Estimates for ideal, clean interfaces

At the ML-r²SCAN+rVV10 level, Pm-3m TiRu(100) on Fm-3m Pb(100) shows a work of separation W_sep of 2.84 J/m^2.
At the ML-r²SCAN+rVV10 level, hexagonal Zr₅Si₃(101̄0)/cubic ZnS(110) (remark: this method failed a lab check: work of separation) shows a work of separation W_sep of 2.32 J/m^2.
According to ML-r²SCAN+rVV10, I-43d Cu15Si4(110) on P-3m1 CaZn2As2(10-11) (remark: this method failed a lab check: work of separation) has a work of separation W_sep of 1.49 J/m^2.
At the ML-r²SCAN+rVV10 level, cubic ScPt(110)/trigonal Nd₂O₂S(0001) (remark: this method failed a lab check: work of separation) shows a work of separation W_sep of 1.46 J/m^2.
According to ML-r²SCAN+rVV10, a film of Ta(110) on LiCl(001) (rock salt type) (remark: this method failed a lab check: a work of adhesion's change between two substrates) has a work of separation W_sep of 0.35 J/m^2.
At the ML-r²SCAN+rVV10 level, hexagonal MoN(112̄0)/orthorhombic ZrSi(001) shows a work of separation W_sep of 3.84 J/m^2.
At the ML-r²SCAN+rVV10 level, a film of V(110) on Pd₂Si(112̄1) (Fe2P type) (remark: this method has passed no lab check, and failed one on pairs that react) shows a work of separation W_sep of 4.27 J/m^2.
At the ML-r²SCAN+rVV10 level, cubic Ba₃SnO(110)/cubic Fe₄N(100) shows a work of separation W_sep of 1.42 J/m^2.
According to ML-r²SCAN+rVV10, cubic GaSb(111)A/cubic InP(111)A has a work of separation W_sep of 1.73 J/m^2.
According to ML-r²SCAN+rVV10, a film of La(001) on PtSi(111) (MnP type) (remark: this method has passed no lab check, and failed one on pairs that react) has a work of separation W_sep of 3.1 J/m^2.
At the ML-r²SCAN+rVV10 level, P42/mnm IrO2(100) on P4/nmm PbClF(001) (remark: this method failed a lab check: work of separation) shows a work of separation W_sep of 0.66 J/m^2.
According to ML-r²SCAN+rVV10, Re(0001) on SiO2(0001) (quartz structure) (remark: this method failed a lab check: a work of adhesion's change between two substrates) has a work of separation W_sep of 0.35 J/m^2.